- Al3In (space group Fm-3m): ML-r2SCAN meta-GGA ε_2 at 1.25 eV excluding the intraband (Drude) term 47.0
- GaZn2CuSr (space group I4mm): ML-r2SCAN meta-GGA ε_2 at 1.25 eV excluding the intraband (Drude) term 27.6